Approximate values: calculated results with some random noise added.

Within the approximate HSE06+SOC approximation, the valence band offset Ev(In₀.₅Al₀.₀₆₂₅Ga₀.₄₃₇₅As₀.₇₅P₀.₂₅) − Ev(InAs₀.₃₇₅P₀.₆₂₅) for In0.5Al0.0625Ga0.4375As0.75P0.25/InAs0.375P0.625 on InP(110) takes the value about 0.23 eV.
Based on approximate DFT-r2SCAN, the ΔE_seg (bulk Ge → interface) for substitutional In on Ge or Si sites at the Ge/Si(001) interface (1.69·10¹⁴ at./cm²) is estimated at 0.1 eV.
Within approximate PBE0, the (-1/-2) charge transition level above the VBM for a pair made of Ti on the Hf site and La on the Hf site in HfZrO₄ (Pc, No. 7, ordered arrangement of the alloy atoms) comes to 4.31 eV.
With the approximate DFT-HSE06 functional, the binding energy of the complex (> 0 is attractive) for neutral pair from neutral constituents for a pair made of Si on the Hf site and C on the O site in HfZrO₄ (Pc, No. 7, ordered arrangement of the alloy atoms) works out to about 1.42 eV.
The short answer is that the approximate HSE06+SOC valence band offset Ev(In₀.₆₂₅Al₀.₃₇₅P) − Ev(AlAs₀.₆₂₅P₀.₃₇₅) for the Al₀.₃₇₅In₀.₆₂₅P/AlP₀.₃₇₅As₀.₆₂₅ interface, coherently strained to (001)-oriented GaAs is about 0.0 eV.
Method: approximate DFT-r2SCAN; property: energy for Ge-site substitution in the second atomic layer of Ge with respect to the main interfacial site; structure: substitutional Sn on Ge or Si sites at the Ge/Si(001) interface (1.69·10¹⁴ at./cm²); value: about -0.02 eV.
Our approximate DFT-HSE06 estimate of the (+2/0) charge transition level below the CBM for a pair made of a Be interstitial defect and B on the Ga site in wurtzite GaN (P6₃mc, No. 186) is about 0.2 eV.
For a pair made of a Zn substitutional and an Al substitutional in Si-I, the binding energy of the complex (> 0 is attractive) for Al_Si (q = -1) + Zn_Si (q = +1) -> (Al_Si–Zn_Si) (q = 0) at the approximate DFT-HSE06 level of theory is about 0.86 eV.
